Estimated by a model fitted to DFT

When an Ir₃Si(101)/NbSi₂(101̄1) stack is calculated with ML-r²SCAN+rVV10, the work of separation is 4.4 J/m².
We ran ML-r²SCAN+rVV10 on a PtSe₂(0001)/ZrSi(001) stack and found that its work of separation is 1.3 J/m².
We ran ML-r²SCAN+rVV10 on a CoAl(110)/GaF₃(101̄4) stack (remark: this method failed a lab check: work of separation) and found that its work of separation is 1.5 J/m².
When a Zr₂InN(0001)/hexagonal CdSe(101̄0) stack is calculated with ML-r²SCAN+rVV10 (remark: this method failed a lab check: work of separation), the work of separation is 2.1 J/m².